# Output of a DFT surrogate for known or invented materials (not calculations)

H2O3PRbS (space group Cm), temperature: 300; ML-DFT-r2SCAN; mean lattice thermal conductivity with one isotope of each element at 300 K by the Boltzmann equation in r2SCAN 1.17 W/(m K)
FeGeLa2O6 (space group P-1), neutral O vacancy defect (Vac_{O}), μ_O at the O-rich limit; ML-r2SCAN+U; formation energy 5.12 eV
chalcopyrite zinc germanium nitride, N vacancy defect (Vac_{N}); ML-r2SCAN with HSE06 band edges (remark: further charges may be stable); transition level above valence band (+1/0) 2.57 eV
film of PtSn on 3C-SiC(110); ML-r2SCAN with HSE06 band edges (remark: this method failed a lab check); electron barrier 0.71 eV